* V3Zn2 (C2/c, No. 15): ML-r2SCAN ε_2^inter(3 eV) 22.3
* CaGa4Mg8 (I4/mmm, No. 139): ML-r2SCAN ε_2^inter(3 eV) 9.4